Neural-network predictions

According to ML-DFT-r2SCAN, the (110) surface plane of YTaO₄ (space group I4₁/amd, #141) (from the bulk band edges) has an ionization energy of 8.12 eV.
At the ML-r²SCAN, quasi-harmonic to first order level, Zn₂HfO₄ (space group I4̄2d, #122) shows a mean linear thermal expansion at 300 K by r2SCAN of 2.2 10⁻⁶/K.
At the ML-r²SCAN+D4 level, the (011) surface plane of BTiSe₃Cl (space group Amm2, #38) shows a surface energy of 0.15 J/m2.
According to ML-DFT-HSE06, La_Sr in Sr₄RhSbO₈ (space group Cmmm, #65) (remark: further charges may be stable) has a transition level above valence band (+1/0) of 2.63 eV.
At the ML-DFT-r2SCAN level, the (105) surface plane of NbB (space group Pnma, #62) shows a work function of 3.95 eV.
At the ML-r²SCAN+rVV10 with HSE06 band edges level, 1L-Bi₂Te₃ contacted by Pd(110) (remark: this method failed a lab check) shows an electron barrier of -0.34 eV.
At the ML-DFT-r2SCAN level, Pd2TiC2 (space group P-6m2) shows a bulk modulus of 216 GPa.
According to ML-DFT-r2SCAN, Hf₂TaN₃ (space group P6₃/mmc, #194) has a formation energy of -1.66 eV/atom.